Machine-learning estimates, not calculations

| formula | theory | remark | ideal work of separation [J m-2] |
|---|---|---|---|
| hexagonal close-packed Os(10-11) covered by tetragonal Ta2Ni(110) | ML-r2SCAN+rVV10 | - | 6.6 |
| trigonal Se(10-10) covered by tetragonal CoPt(100) | ML-r2SCAN+rVV10 | this method failed a lab check: work of separation | 2.5 |
| tetragonal NbAs(001) covered by CsCl-type YbPd(110) | ML-r2SCAN+rVV10 | - | 2.8 |
| orthorhombic RuB2(110) covered by body-centered cubic Nb(100) | ML-r2SCAN+rVV10 | - | 4.7 |
| orthorhombic V6Si5(110) covered by tetragonal Hf5Te4(110) | ML-r2SCAN+rVV10 | - | 1.7 |
| I4/mmm VNi3(112) on P-62m CaAgAs(10-10) | ML-r2SCAN+rVV10 | this method failed a lab check: work of separation | 2.8 |
| R-3m BaTiF6(01-12) on P41212 SiO2(001) | ML-r2SCAN+rVV10 | - | 2 |
| P63/mmc Zr(10-10) on R-3m B(01-12) | ML-r2SCAN+rVV10 | this method failed a lab check: work of separation | 5.3 |
| P63/mmc C(0001) on P6/mmm ScB2(0001) | ML-r2SCAN+rVV10 | - | 1.3 |
| hexagonal ZnS(10-10) covered by face-centered cubic Pt(110) | ML-r2SCAN+rVV10 | this method failed a lab check: work of separation | 1.8 |
| Pmmn Ag3Sn(021) on P63/mmc V2AlC(0001) | ML-r2SCAN+rVV10 | - | 3.5 |
| delafossite PtCoO2(11-20) covered by orthorhombic V6Si5(110) | ML-r2SCAN+rVV10 | - | 3.3 |
| rhombohedral CaUO4(01-12) covered by face-centered cubic Ni(111) | ML-r2SCAN+rVV10 | this method failed a lab check: work of separation | 1.7 |
| AlB2-type ThNi2(0001) covered by monoclinic MoO2(010) | ML-r2SCAN+rVV10 | - | 2.8 |
| zircon-type ZrSiO4(100) covered by tetragonal Sn(110) | ML-r2SCAN+rVV10 | this method failed a lab check: work of separation | 0.6 |
| rhombohedral Sr3P2O8(0001) covered by cubic Laves phase NdMg2(111) | ML-r2SCAN+rVV10 | this method failed a lab check: work of separation | 0.7 |